Output of a DFT surrogate for known or invented materials

We ran an ML model of a dielectric-dependent hybrid+SOC on the junction between β-Ga0.75Al1.25O3 and β-Ga1.75In0.25O3 on a (001) β-Al1.5In0.5O3 substrate (remark: this method failed a lab check) and found that its valence band lineup (β-Al1.25Ga0.75O3 measured from β-In0.25Ga1.75O3) is -0.20 eV. We ran an ML model of a dielectric-dependent hybrid+SOC on the junction between β-AlGa0.75In0.25O3 and β-Al0.25In0.25Ga1.5O3 on a (−201) β-Al0.5Ga1.5O3 substrate (remark: this method failed a lab check) and found that its valence band lineup (β-AlIn0.25Ga0.75O3 measured from β-Al0.25In0.25Ga1.5O3) is -0.18 eV. When Ba0.5Sr0.5ZrO3/SrSnO3 on BaSnO3(001) is calculated with an ML model of a dielectric-dependent hybrid+SOC (remark: this method failed a lab check), the valence band lineup (Ba0.5Sr0.5ZrO3 measured from SrSnO3) is 0.12 eV. When SrZr0.75Sn0.25O3/KTaO3 on SrTiO3(001) is calculated with an ML model of a dielectric-dependent hybrid+SOC (remark: this method failed a lab check), the valence band lineup (SrZr0.75Sn0.25O3 measured from KTaO3) is -0.17 eV. We ran an ML model of a dielectric-dependent hybrid+SOC on the junction between BaTiO3 and Sr0.5Ba0.5TiO3 on a (001) PbTiO3 substrate (remark: this method failed a lab check) and found that its valence band lineup (BaTiO3 measured from Ba0.5Sr0.5TiO3) is 0.04 eV. When the junction between AgNb0.75Ta0.25O3 and Ca0.5Sr0.5HfO3 on a (001) Ba0.5Pb0.5Zr0.5Ge0.5O3 substrate is calculated with an ML model of a dielectric-dependent hybrid+SOC (remark: this method failed a lab check), the valence band lineup (AgTa0.25Nb0.75O3 measured from Sr0.5Ca0.5HfO3) is 1.16 eV. When the junction between β-Al0.25In0.5Ga1.25O3 and β-In0.5Al1.5O3 on a (−201) β-Al1.25In0.5Ga0.25O3 substrate is calculated with an ML model of a dielectric-dependent hybrid+SOC (remark: this method failed a lab check), the valence band lineup (β-Al0.25In0.5Ga1.25O3 measured from β-Al1.5In0.5O3) is 0.45 eV. We ran an ML model of a dielectric-dependent hybrid+SOC on Ba0.5Sr0.5HfO3/AgSbO3 on SrTiO3(001) (remark: this method failed a lab check) and found that its valence band lineup (Ba0.5Sr0.5HfO3 measured from AgSbO3) is -0.88 eV.